Machine-learning estimates, not calculations

ZB GaAs, complex of Al substituting for Ga and Ga substituting for As at nearest-neighbour separation; estimated HSE06; reaction energy gain for Al_Ga(0) + Ga_As(0) → Al_Ga–Ga_As(0): 0.23 eV
silicon, nearest-neighbour pair of a single Na interstitial and Te substituting for Si; ML-predicted HSE06; binding energy with pair and constituents neutral: 0.41 eV
α-quartz SiO2, Ge_Si-Y_Si pair; ML-HSE06; pair binding energy for a Fermi level at the conduction band's bottom: -0.58 eV
beta-Ga2O3 in C2/m, Li_Ga-Be_i pair; ML-estimated HSE06; binding energy associated with Li_Ga(0) + Be_i(+2) → Li_Ga–Be_i(+2): 1.14 eV
quartz-type GeO2, one Be atom in place of a host Ge atom next to the Fe_Ge substitutional defect; surrogate HSE06; neutral-state association energy: 1.11 eV
4H-SiC, Cl substituting for C in the first coordination shell of N occupying one C site; ML-HSE06; binding energy (positive if they attract) (Cl_C(+2) + N_C(+1) → Cl_C–N_C(+3)): -0.68 eV
m-HfO2, As on Hf's site next to interstitial K; ML-estimated HSE06; binding energy (positive if they attract) (As_Hf(+1) + K_i(+1) → As_Hf–K_i(+2)): 0.29 eV
wurtzite AlN, P_Al-V_N complex; ML-estimated HSE06; reaction energy gain for P_Al(+2) + v_N(+2) → P_Al–v_N(+4): -1.66 eV
monoclinic ZrO2, As on O's site next to interstitial Mn; ML-HSE06; charge-neutral pair binding energy: 2.04 eV
HfZrO4 in Pc, Ge on Hf's site next to O on Hf's site, an ordered alloy; ML-estimated HSE06; binding energy for E_F pinned at the host's own trapped hole's level: 0.53 eV
h-BN in P63/mmc, first-neighbour pair formed by an extra Cl atom between lattice sites and the Ni_i defect; ML-HSE06; binding energy (positive if they attract) (between neutral defects): 1.31 eV
orthorhombic Si2N2O, Hf on Si's site next to interstitial F; ML-predicted HSE06; equilibrium binding energy at the valence band's top: 0.92 eV
zincite (ZnO), first-neighbour pair formed by an interstitial K atom and a single Co interstitial; ML-predicted HSE06; binding energy (positive if they attract) (Co_i(+1) + K_i(+1) → Co_i–K_i(+2)): -0.38 eV
α-Al2O3, single Ni interstitial with substitutional Sn on the Al site as its nearest neighbour; ML-estimated HSE06; binding energy of the complex formed via Sn_Al(+1) + Ni_i(+2) → Sn_Al–Ni_i(+3): -0.98 eV
zinc-blende GaP, Ta occupying one Ga site as a nearest neighbour of a vacant P site; estimated HSE06; pair binding energy (Ta_Ga(+1) + v_P(-1) → Ta_Ga–v_P(0)): 1.59 eV
CaF2 in Fm-3m, O at a F site beside Hf replacing a Ca atom; estimated HSE06; charge-neutral pair binding energy: 4.9 eV
β-Si3N4, substitutional tantalum on the silicon sublattice beside carbon on the silicon site; ML-predicted HSE06; binding energy of the pair in charge state -3: 1.97 eV